Machine-learning estimates, not calculations

| crystal | method | remark | result |
|---|---|---|---|
| Fm-3m Co2MnGe(111) on P63/mmc Ti(0001) | surrogate r2SCAN+rVV10 | - | ideal work of separation (W_sep) 5.34 J m⁻² |
| film of MoP₂(111) on Hf₃Al₃C₅(0001) | surrogate r2SCAN+rVV10 | - | ideal work of separation (W_sep) 2.74 J m⁻² |
| film of CaBr₂(010) on BaS₃(100) | surrogate r2SCAN+rVV10 | - | ideal work of separation (W_sep) 0.8 J m⁻² |
| film of TiH₂(112) on MnO(100) | surrogate r2SCAN+rVV10 | this method failed a lab check: work of separation | ideal work of separation (W_sep) 1.83 J m⁻² |
| film of Hf₅Al₃N(0001) on La₂GeI₂(0001) | surrogate r2SCAN+rVV10 | this method failed a lab check: work of separation | ideal work of separation (W_sep) 0.97 J m⁻² |
| film of Ni₃Si(110) on Rb₂SnCl₆(110) | surrogate r2SCAN+rVV10 | this method failed a lab check: work of separation | ideal work of separation (W_sep) 1.26 J m⁻² |
| film of NbPd₃(101) on Nb₃B₂(100) | surrogate r2SCAN+rVV10 | - | ideal work of separation (W_sep) 5.29 J m⁻² |
| film of ScAl₃(100) on PdCoO₂(0001) | surrogate r2SCAN+rVV10 | - | ideal work of separation (W_sep) 5.54 J m⁻² |
| film of Ag(110) on Ge(110) | surrogate r2SCAN+rVV10 | this method failed a lab check: work of separation | ideal work of separation (W_sep) 1.64 J m⁻² |
| Al₃Sc(111)/CaMoO₄(001) interface | surrogate r2SCAN+rVV10 | this method failed a lab check: a work of adhesion's change between two substrates | separation work 0.95 J m⁻² |
| film of BaSiO₃(001) on SnO₂(100) | surrogate r2SCAN+rVV10 | - | ideal work of separation (W_sep) 1.08 J m⁻² |
| film of TiAl₃(101) on InSbS₃(001) | surrogate r2SCAN+rVV10 | this method failed a lab check: work of separation | ideal work of separation (W_sep) 2.43 J m⁻² |
| Mg(0001)/SnO₂(101) interface | surrogate r2SCAN+rVV10 | this method failed a lab check: a work of adhesion's change between two substrates | separation work 5.17 J m⁻² |
| film of fcc Co(100) on GaS(0001) | surrogate r2SCAN+rVV10 | this method failed a lab check: work of separation | ideal work of separation (W_sep) 0.93 J m⁻² |
| film of Nb₃Sn(100) on LaBi(100) | surrogate r2SCAN+rVV10 | - | ideal work of separation (W_sep) 1.72 J m⁻² |
| P63/mmc Hf3Al3C5(0001) on I41md NbP(101) | surrogate r2SCAN+rVV10 | - | ideal work of separation (W_sep) 2.68 J m⁻² |